Machine-learning estimates, not calculations

{"compound": "monoclinic HfO2", "system": "Ni on Hf's site next to interstitial H", "method": "estimated HSE06", "binding energy for Ni_Hf(-2) + H_i(-1) → Ni_Hf–H_i(-3) [eV]": 0.02}
{"compound": "3C-SiC", "space_group": "F-43m", "system": "Sc on Si's site next to interstitial Ni", "method": "ML-HSE06", "binding energy (attraction positive) for Sc_Si(-1) + Ni_i(+1) → Sc_Si–Ni_i(0) [eV]": 1.09}
{"compound": "wurtzite GaN", "space_group": "P63mc", "system": "one Y atom in place of a host Ga atom as a nearest neighbour of Ta at a site normally held by Ga", "method": "ML-estimated HSE06", "binding energy (positive if they attract) (Ta_Ga(0) + Y_Ga(0) → Ta_Ga–Y_Ga(0)) [eV]": 0.26}
{"compound": "MgO", "space_group": "Fm-3m", "system": "P on Mg's site next to Ti on Mg's site", "method": "ML-estimated HSE06", "pair binding energy at total charge +1 [eV]": 0.75}